Surrogate-model predictions

{"formula": "Pnma CuSbS2(001) on Pmc21 ScAlN2(100) [wurtzite (11-20)]", "xc": "estimated r2SCAN+rVV10", "work of separation [J/m²]": 1.02}
{"formula": "cubic SrZrO3(110)/tetragonal CdSnAs2(100) stack", "xc": "estimated r2SCAN+rVV10", "work of separation [J/m²]": 0.63}
{"formula": "tetragonal Sr2Nb5O9(001)/orthorhombic LaOS(201) stack", "xc": "estimated r2SCAN+rVV10", "remark": "this method failed a lab check: work of separation", "work of separation [J/m²]": 1.24}
{"formula": "R-3m As(0001) on I4/m Zr5Te4(110)", "xc": "estimated r2SCAN+rVV10", "work of separation [J/m²]": 0.62}
{"formula": "cubic TbHg(100)/orthorhombic CrB(111) stack", "xc": "estimated r2SCAN+rVV10", "work of separation [J/m²]": 3.28}
{"formula": "F-43m ZnSe(110) on Pnma La2TiO5(100)", "xc": "estimated r2SCAN+rVV10", "work of separation [J/m²]": 1.36}
{"formula": "Fm-3m TiN(100) on I-42m Ag2ZnSnS4(001)", "xc": "estimated r2SCAN+rVV10", "remark": "this method failed a lab check: work of separation", "work of separation [J/m²]": 0.73}
{"formula": "cubic NbIr3(110)/tetragonal AlGaAs2(100) [zincblende (110)] stack", "xc": "estimated r2SCAN+rVV10", "remark": "this method failed a lab check: work of separation", "work of separation [J/m²]": 3.85}
{"formula": "cubic PaN(100)/orthorhombic CrB4(101) stack", "xc": "estimated r2SCAN+rVV10", "work of separation [J/m²]": 2.59}
{"formula": "I41md NbP(001) on Pnma Ca2Si(100)", "xc": "estimated r2SCAN+rVV10", "remark": "this method failed a lab check: work of separation", "work of separation [J/m²]": 1.96}
{"formula": "Fd-3m ZrMo2(111) on Fm-3m HgF2(100)", "xc": "estimated r2SCAN+rVV10", "remark": "this method failed a lab check: work of separation", "work of separation [J/m²]": 5.31}
{"formula": "cubic Li3Sb(110)/tetragonal AgAlTe2(101) stack", "xc": "estimated r2SCAN+rVV10", "work of separation [J/m²]": 0.64}
{"formula": "cubic Pt(111)/cubic HfW2(111) stack", "xc": "estimated r2SCAN+rVV10", "work of separation [J/m²]": 6.33}
{"formula": "tetragonal ZnIn2Te4(001)/tetragonal AgGaSe2(101) stack", "xc": "estimated r2SCAN+rVV10", "work of separation [J/m²]": 0.58}
{"formula": "I-42m Cu2CdSiTe4(001) on I4/mcm TlSe(211)", "xc": "estimated r2SCAN+rVV10", "work of separation [J/m²]": 0.47}
{"formula": "rhombohedral LiPb(11-20)/cubic HfPdSn(110) stack", "xc": "estimated r2SCAN+rVV10", "remark": "this method failed a lab check: work of separation", "work of separation [J/m²]": 1.81}
{"formula": "orthorhombic ZrSi(010)/orthorhombic PtGe2(110) stack", "xc": "estimated r2SCAN+rVV10", "work of separation [J/m²]": 1.91}
{"formula": "cubic FeCo(110)/hexagonal MoSe2(0001) stack", "xc": "estimated r2SCAN+rVV10", "remark": "this method failed a lab check: work of separation", "work of separation [J/m²]": 1.31}
{"formula": "tetragonal Sr4P2O(101)/trigonal CaZn2As2(0001) stack", "xc": "estimated r2SCAN+rVV10", "work of separation [J/m²]": 1.09}
{"formula": "P63/mmc NbSe2(0001) on P6/mmm MgB2(10-11)", "xc": "estimated r2SCAN+rVV10", "work of separation [J/m²]": 1.2}
{"formula": "cubic YH2(111)/hexagonal SrIn2P2(0001) stack", "xc": "estimated r2SCAN+rVV10", "remark": "this method failed a lab check: work of separation", "work of separation [J/m²]": 1.57}
{"formula": "P4/mbm Mo3B2(110) on P42/mnm TiO2(100)", "xc": "estimated r2SCAN+rVV10", "remark": "this method failed a lab check: work of separation", "work of separation [J/m²]": 2.28}
{"formula": "Pnnm PtO2(010) on P3121 BeF2(10-10)", "xc": "estimated r2SCAN+rVV10", "work of separation [J/m²]": 1.57}
{"formula": "rock salt-structured NbN(110) covered by Al(001)", "xc": "estimated r2SCAN+rVV10", "remark": "this method has passed no lab check, and failed one on pairs that react", "work of separation [J/m²]": 2.93}